Rough figures, taken from calculations and perturbed at random.

If approximate r2SCAN is used for the H_i–V_Hf center in monoclinic HfO2 (remark: the host may rearrange around v_Hf–H_i(-5); v_Hf–H_i(-5) may not be converged; v_Hf(-4) may not be converged), the resulting pair binding energy (positive if bound) for V_Hf′′′′ + H_i′ → (V_Hf-H_i)′′′′′ is 0.1 eV.
This section concerns Al on La's site next to N on O's site in hexagonal La2O3 (P-3m1) (remark: the host may rearrange around Al_La–N_O(+7); Al_La–N_O(+7) may not be converged; the host may rearrange around N_O(+7); N_O(+7) may not be converged), whose pair binding energy (positive if bound) for Al_La× + N_O••••••• → (Al_La-N_O)••••••• in approximate r2SCAN is 1.8 eV.
In approximate HSE06, the pair binding energy (positive if bound) for Li_Al′ + H_i• → (Li_Al-H_i)× associated with the H_i–Li_Al center in wurtzite AlN (P6_3mc) is about 2.0 eV.
Result for the H_i–Ca_Al center in alpha-Al2O3, approximate HSE06 level, pair binding energy (positive if bound) for Fermi level at the conduction band minimum: about -0.43 eV.
The approximate HSE06 result for the pair binding energy (positive if bound) for Ba_Hf× + Cu_i•• → (Ba_Hf-Cu_i)•• of the Cu_i–Ba_Hf center in monoclinic HfO2 (remark: the host may rearrange around Ba_Hf(0)) is about 0.12 eV.
Here the pair binding energy (positive if bound) for H_i′ + H_i′ → (H_i-H_i)′′ for the H_i–H_i center in m-ZrO2 is given by approximate HSE06 as about 0.00 eV.
For the pair binding energy (positive if bound) for Ag_Zn× + Li_i• → (Ag_Zn-Li_i)• for the Li_i–Ag_Zn center in B4 ZnO, the approximate r2SCAN value is 0.28 eV.
If you need the pair binding energy (positive if bound) for F_O• + Mg_Al• → (F_O-Mg_Al)•• for the Mg_Al–F_O center in rhombohedral LaAlO3, approximate PBE0 gives 0.33 eV.
Applied to the V_In–F_O center in bixbyite In2O3 (Ia-3), approximate HSE06 gives the pair binding energy (positive if bound) for Fermi level at the conduction band minimum as 1.5 eV.
Within approximate PBE0, the pair binding energy (positive if bound) for C_O• + V_O× → (C_O-V_O)• for C on O's site next to a vacancy of O in α-quartz SiO2 (P3221) (remark: C_O–v_O(+1) has rearranged away from the named sites) comes to 3.16 eV.
The pair binding energy (positive if bound) for Fermi level at the host's own trapped hole's level that approximate HSE06 assigns to the In_Ga–Ge_Ga center in monoclinic Ga2O3 is 0.0 eV.
For the Cu_i–N_O center in alpha-Al2O3 (R-3c), approximate r2SCAN gives the pair binding energy (positive if bound) for N_O× + Cu_i•• → (N_O-Cu_i)•• as 1.3 eV.
We report the approximate r2SCAN pair binding energy (positive if bound) for N_O× + Zr_Sc• → (N_O-Zr_Sc)• for the Zr_Sc–N_O center in bixbyite Sc2O3 as 0.17 eV.
The table lists the approximate HSE06 pair binding energy (positive if bound) for Al_Zn• + V_In′′ → (Al_Zn-V_In)′ for the V_In–Al_Zn center in InGaZnO4 (P2/m, an ordered alloy) (remark: Al_Zn–v_In can rearrange into a lower defect) as 1.0 eV.
